To the reader: each result here is what a machine-learned model estimates the named functional would give, not a calculation or measurement. Some random noise has been added.

As for one Al atom in an interstitial position trapped at a vacancy left by a missing O atom in Sc2O3 (Ia-3), the pair binding energy (energy of the isolated neutral defects minus that of the neutral pair) with estimated HSE06 comes out at 1.34 eV.
When TaMoN (relaxed from COD 1525430) on Si(001) with the Cr interstitial at the interface (remark: an idealized interface) is treated with estimated r2SCAN, the segregation energy (best interface site versus semiconductor bulk, negative values favour pile-up) is -2.99 eV.
Estimated HSE06 total complex binding energy (summed formation energies of the neutral constituents minus that of the neutral cluster) for a vacancy whose nearest neighbours include one In and one C in Si (Fd-3m): 2.49 eV.
The dopant segregation energy obtained with estimated r2SCAN for Ni2Ge on Ge(001) with Li at an interstitial site at the interface (remark: an idealized interface) is about -0.6 eV.
For a vacancy left by a missing C atom in the first coordination shell of substitutional As on the Si site in SiC (P63mc), estimated HSE06 gives the pairing energy (isolated neutral defects minus neutral pair, positive if bound) as 1.73 eV.
Estimated r2SCAN | Mg occupying one Ge site at the plane of contact between OsB2 and Ge(001) (remark: an idealized interface) | dopant segregation energy | about -2.1 eV
For the W(110)/monazite-type LaPO4(010) boundary decorated with 0.33 ML of Mg (remark: this method failed a lab check: a work of adhesion's change between two substrates), the estimated r2SCAN+rVV10 relaxed interfacial work of separation is 1.48 J/m².
If estimated r2SCAN+rVV10 is used for the CuZn(110)/La2O3(0001) (A-type sesquioxide structure) interface after the addition of 6.4e14 atoms/cm² of O (remark: this method failed a lab check: a work of adhesion's change between two substrates), the resulting relaxed separation work is 1.4 J/m2.
For Au at an interstitial site trapped by a single Sn4V defect in Ge, the sequential binding energy (energy with which the preformed neutral cluster holds one further neutral interstitial) expected from estimated HSE06 is about 3.11 eV.
Based on estimated HSE06, the binding energy (cost of moving the two defects far apart, all species neutral) for the nearest-neighbour configuration of interstitial Al and the Ag_i defect in bulk 2H-WS2 is estimated at about 0.4 eV.
[estimated r2SCAN] The relaxed work of separation for an overlayer of Ag(001) on ZrO2(-111) (baddeleyite structure) with 7.9e14 Si atoms per square centimetre at the buried interface (remark: not checked against measurements) is about 0.6 J/m².
If estimated r2SCAN is used for Pd(001) on MgO(110) (rock salt structure) with 12.1 atoms of F per square nanometre between them (remark: not checked against measurements), the resulting relaxed work of separation (cost per unit area of detaching the film, with the impurity on the more favourable face) is 1.7 J/m2.
In estimated r2SCAN, the interface segregation energy (lowest-energy interface site minus semiconductor bulk site) associated with an interstitial Zn atom at the junction of WC and Si(001) (remark: an idealized interface) is -1.3 eV.
At the estimated HSE06 level, the binding energy for a complex of the Sc-on-Mg substitution and the Br_O substitutional defect at nearest-neighbour separation in rock-salt MgO (remark: all defects neutral) is -0.1 eV.
The predicted segregation energy (dopant energy at the best interface site minus that inside the semiconductor) for Mn at an interstitial site at the interface between TaC and Ge(110) (remark: an idealized interface), using estimated r2SCAN, is -3.6 eV.
With exchange and correlation described by estimated HSE06, the total association energy (energy released when the vacancy and all dopants come together, all species neutral) for the N3SiV complex in Ge is 5.3 eV.
